Properties predicted by machine learning for materials that may not exist (not calculations)

the amorphous HfO$_2$/crystalline Ta$_3$TiN$_4$ interface was studied in ML-r²SCAN (remark: a learned potential made the glass; this method failed a lab check), where its effective work function (EWF) equals 4.69 eV.
NaRuO$_3$ (#62) (at 300 K) was studied in ML-r²SCAN, where its k$_L$ (no isotope scattering) equals 7.4 W m⁻¹ K⁻¹.
ScCuSb (#160) was studied in ML-r2SCAN+rVV10, where its predicted band gap equals 0.00 eV.
BL LiNH$_3$Br was studied in ML-r2SCAN+rVV10 (remark: this method failed a lab check), where its W$_{sep}$ equals 0.303 J/m2.
a β-In$_{0.5}$Al$_{0.5}$GaO$_3$/β-Ga$_{0.75}$Al$_{1.25}$O$_3$ heterostructure on β-AlIn$_{0.5}$Ga$_{0.5}$O$_3$(010) was studied in an ML model of a dielectric-dependent hybrid + SOC (remark: this method failed a lab check), where its conduction band offset E$_c$(β-Al$_{1.25}$Ga$_{0.75}$O$_3$) − E$_c$(β-Al$_{0.5}$In$_{0.5}$GaO$_3$) equals 1.29 eV.
fluorite CaF$_2$(111) on an orthorhombic BeSiN$_2$(010) substrate was studied in ML-r2SCAN+rVV10 (remark: this method failed a lab check), where its ideal work of separation equals 1.38 J/m2.
Within ML-r²SCAN, Mg$_3$Al$_2$Ge$_3$P$_8$ (#81) is found to have a static dielectric constant κ of 10.4.
the amorphous ZrO$_2$/MnV interface was studied in ML-r²SCAN (remark: a learned potential made the glass), where its W$_{sep}$ (unrelaxed) equals 3.47 J/m2.
Pb$_2$Hf$_4$N$_3$(0001) surface (#164) was studied in ML-r²SCAN, where its work function φ equals 4.48 eV.
Within ML-r²SCAN, NiAl$_3$Ge$_3$(0001) surface (#164) is found to have a γ$_{surf}$ of 0.65 J/m2.
Li$_{\mathrm{Cd}}$ in Ag$_2$CdGeTe$_2$Se$_2$ (#5) was studied in ML-r2SCAN+rVV10 with HSE06 band edges (remark: further charges may be stable), where its trap level E$_t$ − E$_v$ (0/−1) equals 0.04 eV.
a rhombohedral GeTe(11$\bar{2}$0)/rhombohedral InSe(0001) stack was studied in ML-r2SCAN+rVV10 with HSE06 band edges, where its valence band offset E$_v$(GeTe) − E$_v$(InSe) equals 0.95 eV.
FeAlO$_3$(120) surface (#33) was studied in ML-r2SCAN+U, where its ionization potential (IP) equals 6.36 eV.
Cd$_4$SeS$_3$(110) surface (#221) was studied in ML-r2SCAN+rVV10, where its ionization potential (IP) equals 5.61 eV.
Within ML-r²SCAN, Mg$_2$Co$_{12}$P$_7$(21$\bar{3}$1) surface (#174) is found to have a γ$_{surf}$ of 1.87 J/m2.
Within an ML model of the study of adsorption in HSE06 (starting from r2SCAN's structures), Rh$_2$Pd$_7$(0001) surface (#162) is found to have an OH adsorption energy (HSE06) of 0.74 eV.